Predictions of a model fitted to DFT for materials that may not exist (not calculations).

When W(110) on SrO-ended SrTiO3(001) (cubic perovskite structure) is calculated with ML-r²SCAN+rVV10 (remark: this method failed a lab check), the work of separation is 1.15 J/m².

When Rh(111) on a K-terminated KMgF3(001) substrate is calculated with ML-r²SCAN+rVV10 (remark: this method failed a lab check), the work of separation is 0.38 J/m².

When Bi(0001) on a Cu2O(111) substrate is calculated with ML-r²SCAN+rVV10 (remark: this method failed a lab check), the work of separation is 0.76 J/m².

We ran ML-r²SCAN+rVV10 on Cu3Au(111) on a C-terminated W2C(110) substrate (remark: this method failed a lab check) and found that its work of separation is 2.61 J/m².

We ran ML-r²SCAN+rVV10 on Ce(111) on a CaO(001) substrate (remark: this method failed a lab check) and found that its work of separation is 0.92 J/m².

When Na(110) on MgGa2O4(001) (spinel structure) is calculated with ML-r²SCAN+rVV10 (remark: this method failed a lab check), the work of separation is 0.62 J/m².

When NiAl(110) on a Pt-terminated PtCoO2(0001) substrate is calculated with ML-r²SCAN+rVV10 (remark: this method failed a lab check), the work of separation is 5.45 J/m².

We ran ML-r²SCAN+rVV10 on Cu(001) on Pd-ended PdCoO2(0001) (delafossite structure) (remark: this method failed a lab check) and found that its work of separation is 4.20 J/m².

When Pt(111) on a Ni2Si(210) substrate is calculated with ML-r²SCAN+rVV10 (remark: this method failed a lab check), the work of separation is 4.15 J/m².

When Re(0001) on CoSi(110) (FeSi structure) is calculated with ML-r²SCAN+rVV10 (remark: this method failed a lab check), the work of separation is 4.19 J/m².

We ran ML-r²SCAN+rVV10 on Mo(110) on an Al-terminated LiAlO2(101) substrate (remark: this method failed a lab check) and found that its work of separation is 2.06 J/m².

We ran ML-r²SCAN+rVV10 on Zn(0001) on an YF3(001) substrate (remark: this method failed a lab check) and found that its work of separation is 0.44 J/m².

When Ga(010) on a Hf-terminated HfB2(0001) substrate is calculated with ML-r²SCAN+rVV10 (remark: this method failed a lab check), the work of separation is 3.58 J/m².

When TiAl(101) on HfSi2(101) (C49 structure) is calculated with ML-r²SCAN+rVV10 (remark: this method failed a lab check), the work of separation is 3.19 J/m².

When Ga(010) on a LaAlO3(11−20) substrate is calculated with ML-r²SCAN+rVV10 (remark: this method failed a lab check), the work of separation is 1.04 J/m².

We ran ML-r²SCAN+rVV10 on NiAl(110) on GeO2(100) (rutile structure) (remark: this method failed a lab check) and found that its work of separation is 1.27 J/m².